crystal  space group  system  functional  result
CaCoPoO$_5$  C2/c  -  ML-HSE06  electronic permittivity 5.07
ordered Mg$_{0.5}$Cd$_{0.5}$Se(111)  P$\bar{4}$m2  from the bulk band edges  ML-r2SCAN  ionization potential 6.29 eV